CoAsO<sub>3</sub> (space group P1) was studied in ML-r²SCAN+U and HSE06, where its static permittivity equals 8.0.

Within ML-DD-RSH-CAM, lithium on the beryllium site (Li<sub>Be</sub>) in ordered BeTe<sub>0.6</sub>Se<sub>0.4</sub> (space group I-4m2) (remark: further charges may be stable) is found to have a transition level above valence band (0/-1) of 0.15 eV.

Within ML-r2SCAN meta-GGA, LiYbGaF6 (space group P-31c) is found to have a plasma frequency of 0.86 eV.

a TiCu<sub>2</sub>Al contact on diamond(110) was studied in ML-r²SCAN with HSE06 band edges (remark: this method failed a lab check), where its electron barrier equals 4.38 eV.

Within ML-r²SCAN+D3, Ga<sub>16</sub>Ge<sub>9</sub>Te<sub>70</sub>S<sub>5</sub> glass (remark: a learned potential made the glass) is found to have an estimated gap without tail states of 0.98 eV.

Within an ML model of a dielectric-dependent hybrid+SOC, β-AlGaO<sub>3</sub>/β-Al<sub>0.75</sub>In<sub>0.25</sub>GaO<sub>3</sub> (substrate: β-Al<sub>1.25</sub>Ga<sub>0.75</sub>O<sub>3</sub>(010)) (remark: this method failed a lab check) is found to have an electron barrier from the first layer into the second of -0.69 eV.

Within an ML model of a learned potential, Ta<sub>0.61</sub>Si<sub>0.39</sub>O<sub>1.275</sub>N<sub>0.687</sub> glass is found to have a density of 5.79 g/cm³.

Within ML-r2SCAN meta-GGA, Bi3Ti on amorphous SiO2 (remark: a learned potential made the glass; this method failed a lab check) is found to have an effective work function of 4.09 eV.

Arsenic on the germanium site (As<sub>Ge</sub>) in ordered Ge<sub>0.1875</sub>Si<sub>0.8125</sub> (space group P1) was studied in ML-r²SCAN with HSE06 band edges (remark: further charges may be stable), where its transition level above valence band (+1/0) equals 1.06 eV.

A nitrogen interstitial (N<sub>i</sub>) in C<sub>10</sub>H<sub>14</sub>N<sub>8</sub>O<sub>5</sub> (space group Pmmn) was studied in ML-r²SCAN with HSE06 band edges (remark: further charges may be stable), where its transition level above valence band (+1/0) equals 1.12 eV.

YScSb (space group P4/nmm) was studied in ML-r2SCAN meta-GGA, where its estimated band gap equals 0.00 eV.

Within an ML model of the study of adsorption in HSE06+D4 (starting from r²SCAN's structures), YMoRhSeO<sub>8</sub>(101) (space group P2<sub>1</sub>/m) is found to have an adsorption energy of OH by HSE06+D4 of 0.75 eV.